Bear in mind that Co9Mn3Si [P63/mmc] has an ML-estimated lattice constant c of 4.094 ångströms.
Lab notebook, p. 12: Zr3AlSi2 (space group P63/mmc), ML-estimated lattice parameter c = 8.23 angstroms